Task: estimate the ML-r²SCAN+rVV10 result for non-crystalline La0.56Ti0.36Hf0.08O1.72 (remark: a learned potential made the glass).
Answer: Young's modulus E 94 GPa

Task: estimate the ML-r2SCAN meta-GGA result for TiPt5Si (Cmcm).
Answer: formation energy per atom -0.82 eV/atom

Q: What does ML-r²SCAN+rVV10 give for the ThS3 bilayer (remark: this method failed a lab check)?
A: The work of separation W_sep is 0.279 J/m².

Q: What does ML-r2SCAN meta-GGA give for a neutral Va_O center in double perovskite ZrMgLa2O6 (under oxygen-rich conditions)?
A: The E_f is 7.01 eV.

Q: What does ML-HSE06 hybrid DFT give for interstitial N in Li2MnN2 (P-3m1) (remark: further charges may be stable)?
A: The (0/-) CTL above the VBM is 1.52 eV.

Task: estimate the ML-r2SCAN meta-GGA result for orthorhombic MgNa2Po2 (Ibam).
Answer: hole mass 1.00 m_0

Task: estimate the ML-r2SCAN meta-GGA result for a dilute Sc solute in Au (Fm-3m).
Answer: solution energy E_sol (elemental solute reference) -2.52 eV

Q: What does ML-HSE06 with spin–orbit coupling give for In0.6875Ga0.3125P/Si on In0.375Al0.625As(001) (remark: this method failed a lab check)?
A: The VBM of In0.6875Ga0.3125P relative to Si is -0.35 eV.

Task: estimate the ML-r²SCAN with HSE06 band edges result for the WSi2/Ge(100) interface (remark: this method failed a lab check).
Answer: ΦBn 0.63 eV

Task: estimate the ML-r²SCAN with HSE06's shift result for amorphous Zr71Fe29 oxynitride with 32% N (remark: a learned potential made the glass; this method failed a lab check).
Answer: estimated Tauc gap 3.20 eV

Q: What does ML-r2SCAN meta-GGA give for trigonal Ru2CaLiSb2 (P-3m1)?
A: The Drude plasma frequency calculated with r2SCAN is 3.82 eV.

Task: estimate the ML-r2SCAN meta-GGA result for a (111)-oriented surface of double perovskite MnNiNd2O6 (remark: 4f levels left out).
Answer: ionization potential (IP) 5.91 eV

Q: What does ML-r2SCAN meta-GGA give for a (011)-oriented surface of triclinic AgCuF4 (P-1) (from the bulk band edges)?
A: The ionization potential (IP) is 7.84 eV.

Task: estimate the ML-HSE06 hybrid DFT result for triclinic Mn6MgSr8O20 (P1).
Answer: estimated electronic band gap 2.90 eV

Q: What does ML-r²SCAN+rVV10 give for a Rh(001)/N-terminated Ta2N(−12−11) stack (remark: this method failed a lab check)?
A: The W_sep is 4.66 J/m².

Task: estimate the ML-r²SCAN+rVV10 result for monolayer PtS2 in contact with Ta(111).
Answer: Wad (unrelaxed) 6.67 J/m²

Q: What does ML-r2SCAN meta-GGA give for tetragonal MgSrO2 (P4/mmm) (remark: without LO-TO splitting)?
A: The ω_max(Γ) is 476 cm^-1.

Task: estimate the ML-r²SCAN+rVV10 result for non-crystalline Ge0.2Si0.22As0.23S0.35 (remark: a learned potential made the glass).
Answer: Young's modulus E 32.3 GPa

Q: What does ML-HSE06 hybrid DFT give for an Al_Mg center in orthorhombic MgCa2As2 (Cmc2_1) (remark: further charges may be stable)?
A: The (+/0) CTL above the VBM is 1.89 eV.

Task: estimate the ML-r²SCAN, quasi-harmonic to first order result for orthorhombic Ir2MgP (Cmcm).
Answer: direction-averaged linear expansion coefficient αL(300 K) computed with the r2SCAN functional 10.1 ×10⁻⁶ K⁻¹

Task: estimate the ML-RPBE result for a (100)-oriented surface of tetragonal Mg8Ti4Ba (I4/mmm).
Answer: Ead of O using RPBE -2.73 eV

Q: What does ML-r²SCAN+D3 give for non-crystalline Ge0.28As0.39Se0.33 (remark: a learned potential made the glass)?
A: The energy of formation per atom is -0.02 eV/atom.

Q: What does ML-r2SCAN meta-GGA give for triclinic Pt7In3Al8Sr15 (P-1)?
A: The room-temperature resistivity is 106 μΩ-cm.

Task: estimate the ML-r2SCAN meta-GGA result for a (001)-oriented surface of monoclinic MoTbO4Br (C2/m) (remark: 4f levels left out).
Answer: ionization potential (IP) 7.87 eV